zircon-type lutetium arsenate was studied in ML-r2SCANh, where its static k value equals 9.3. Within ML-r2SCAN, Ba₂SiZrN₄ (I4̄, no. 82) is found to have an estimated electronic band gap of 2.84 eV. Within ML-r2SCAN with HSE06 band edges, the Ti₃SiC₂/3C-SiC(100) interface (remark: this method failed a lab check) is found to have an n-type barrier height of 0.18 eV. CaZn₂As₂ (Cc, no. 9) was studied in ML-r2SCAN, where its static k value equals 20.3. Al vacancy diffusion in GdAlNb₂O₆ (Ima2, no. 46) (ion charge: 2, path: the easiest) was studied in ML-r2SCAN on a learned potential's paths, where its migration energy equals 1.91 eV. PCl₃F₂ (I4̄, no. 82) was studied in ML-HSE06 with spin-orbit coupling where it matters, over all directions, where its conduction-band effective mass equals 1.10 m₀. ErOBr (P4/nmm, no. 129) was studied in ML-r2SCAN+rVV10, where its modulus of elasticity in shear equals 30.1 GPa. Ru8Ti (I4/mmm) was studied in ML-r2SCAN, where its incompressibility equals 297 GPa. Within ML-r2SCAN+rVV10, amorphous Si22Ge15Te63 (remark: a learned potential made the glass) is found to have a density (d) of 4.68 g/cm^3. amorphous Al0.5Ti0.5O1.5N0.17 on 4H-SiC was studied in ML-r2SCAN with hybrid band edges (remark: a learned potential made the glass; this method failed a lab check), where its ΔEc (Al₀.₅Ti₀.₅O₁.₅N₀.₁₇ relative to 4H-SiC) equals -0.22 eV. Within ML-r2SCAN+rVV10 with HSE06 band edges, BAs(110) [F4̄3m] contacted by FeNi₃(110) [Pm3̄m] (remark: this method failed a lab check) is found to have an n-type barrier height of 1.37 eV. Within ML-HSE06, tantalum oxytrifluoride (TaOF₃) (Cmcm, no. 63) is found to have an estimated electronic band gap of 4.77 eV. K₄MgZnSn₂ (C2/m, no. 12) was studied in ML-r2SCAN+rVV10, where its conduction-band effective mass equals 0.57 m₀. Within ML-r2SCAN+rVV10 with HSE06 band edges, a film of Al₃Sc(111) on ZrO₂(100) (polar orthorhombic hafnia type) is found to have an n-type barrier height of 1.16 eV. Within ML-HSE06+SOC, the junction between In₀.₂₅Ga₀.₇₅As and In₀.₉₃₇₅Ga₀.₀₆₂₅As₀.₇₅P₀.₂₅, pseudomorphic on GaAs(001) (remark: this method failed a lab check) is found to have an Ev(In₀.₂₅Ga₀.₇₅As) - Ev(In₀.₉₃₇₅Ga₀.₀₆₂₅As₀.₇₅P₀.₂₅) of -0.09 eV. Within ML-r2SCAN, Y₅Sb₄ (Cmce, no. 64) is found to have an estimated electronic band gap of 0.00 eV. Within ML-r2SCAN, NbW₂Ir₃ (C2/c, no. 15) is found to have an incompressibility of 331 GPa. Within ML-r2SCAN+rVV10, amorphous P12Te80Se8 (remark: a learned potential made the glass) is found to have a Young's modulus of elasticity of 19.2 GPa. Within ML-r2SCAN, Nb₂LiRh₃ (Cmmm, no. 65) is found to have a modulus of elasticity in shear of 58 GPa. bilayer VBr2 was studied in ML-r2SCAN+rVV10 (remark: this method failed a lab check), where its work of separation W_sep equals 0.205 J m⁻². ThH2Se (Pmmn) was studied in ML-r2SCAN, where its E_f equals -1.19 eV per atom. Within ML-r2SCAN+rVV10 with HSE06 band edges, Ba₃GeO(010) [Pnma] contacted by HfN(100) [Fm3̄m] (remark: this method failed a lab check) is found to have an n-type barrier height of 0.38 eV. a film of Ni(111) on rock salt-structured LiCl(110) was studied in ML-r2SCAN+rVV10 with HSE06 band edges, where its n-type barrier height equals 3.70 eV. glassy Te₇₇As₁₄Sb₉ was studied in ML-r2SCAN+rVV10 (remark: a learned potential made the glass), where its density (d) equals 5.69 g/cm^3.